Neural-network predictions for materials that may not exist.

With ML-r2SCAN+rVV10, we obtain for monolayer phosphorene on TaN(110) an energy per unit area to separate the interface into unrelaxed slabs of 3.22 J/m2.